# Neural-network predictions for materials that may not exist (not simulated directly)

ML-r²SCAN+rVV10 with HSE06 band edges gives the fcc Au (100)/cubic Y2Ti2O7 (100) interface (remark: this method failed a lab check) an electron barrier of 1.72 eV.

ML-r²SCAN with HSE06's shift gives amorphous Al-Si-Hf-O-N (cation ratio Al:Si:Hf = 35:34:31, N/(N+O) = 0.48) (remark: a learned potential made the glass; this method failed a lab check) a predicted Tauc gap of 4.07 eV.

ML-HSE06 gives Fr3K4Nb2I5Cl10 (P-1, #2) a predicted band gap of 1.58 eV.

an ML model of a learned potential gives amorphous Si-Ta-O-N (cation ratio Si:Ta = 87:13, N/(N+O) = 0.11) a density of 2.99 g/cm³.

ML-r²SCAN and r²SCAN+rVV10 predicts that stannous carbonate (SnCO3) (R-3m, #166) has a static dielectric constant of 26.6.

ML-r²SCAN+rVV10 gives the ZnBeSe2(010) surface (Pmn21, #31) (from the bulk band edges) an ionization potential of 5.86 eV.

ML-r2SCAN gives Ca2Ti2O5Br2 (Cmcm, #63) (remark: without LO-TO splitting) a highest zone-center phonon frequency of 887 cm⁻¹.

ML-r²SCAN with HSE06 band edges predicts that Sc on Cu's site in Cu2GaAlSe4 (I-42m) (remark: further charges may be stable) has a transition level above valence band (+1/0) of 1.20 eV.

ML-r²SCAN+rVV10 with HSE06 band edges predicts that F on S's site in Nb2S9 (P-1) (in the growth that favours it most) (remark: further charges may be stable) has a formation energy with Fermi level in mid gap of 0.33 eV.

ML-r²SCAN and r²SCAN+rVV10 gives Sr2CaAl2As4 (C2/m) an electronic permittivity of 8.9.

ML-r2SCAN gives Ni5Se8 (C2/m) a plasma frequency of 2.67 eV.

ML-DD-r²SCANH with spin-orbit coupling predicts that Cd2SiTe4 (I-4, #82) has a predicted band gap of 1.86 eV.